Machine-learning estimates, not calculations

ML-estimated HSE06 run on polar orthorhombic HfO2, La on Hf's site next to interstitial Ni finished: neutral binding energy = 2.98 eV
surrogate r2SCAN run on ZrO2 (space group P21/c), mobile interstitial I, q = -1, monoclinic finished: migration enthalpy = 1.74 eV